# Neural-network predictions for possibly hypothetical materials (not calculations)

[ML-DFT (r2SCAN)] orthorhombic As3CoEr2Hf2Ni14 (Cmmm): interband ε2 (0.75 eV) = 53
[ML-r2SCAN+rVV10] tetragonal Bi2N2SiY7 (I4/mmm): interband ε2 (0.75 eV) = 27.8
[ML-DFT (r2SCAN)] Gd2La5Y (I4/mmm): interband ε2 (0.75 eV) = 56
[ML-DFT (r2SCAN)] tetragonal Au2P5Zn (I4/mmm): interband ε2 (0.75 eV) = 14.7
[ML-DFT (r2SCAN)] monoclinic InIr4Mg (C2/m): interband ε2 (0.75 eV) = 49.0
[ML-DFT (r2SCAN)] Sc4CuGa3 (Amm2): interband ε2 (0.75 eV) = 41.8
[ML-DFT (r2SCAN)] tetragonal Ga3MgPd12 (P4/mmm): interband ε2 (0.75 eV) = 41.6
[ML-DFT (r2SCAN)] trigonal C2Ga2HfW3 (P3m1): interband ε2 (0.75 eV) = 38.8
[ML-DFT (r2SCAN)] Pd5Al2Sn (Pbam): interband ε2 (0.75 eV) = 48.1
[ML-DFT (r2SCAN)] tetragonal IrPtZn2 (P4/mmm): interband ε2 (0.75 eV) = 23.8
[ML-DFT (r2SCAN)] rhombohedral Fe4InTi3 (R-3m): interband ε2 (0.75 eV) = 44.5
[ML-r2SCAN+rVV10] orthorhombic CaEr4Ho2Sc2Te9 (Fmmm): interband ε2 (0.75 eV) = 5.1
[ML-DFT (r2SCAN)] YLuCSe (R3m): interband ε2 (0.75 eV) = 2.13
[ML-DFT (r2SCAN)] tetragonal As4AuLa2Sc3 (P-4m2): interband ε2 (0.75 eV) = 17.7
[ML-DFT (r2SCAN)] orthorhombic Ga5La (Immm): interband ε2 (0.75 eV) = 78
[ML-DFT (r2SCAN)] orthorhombic GaOsYZr (Amm2): interband ε2 (0.75 eV) = 53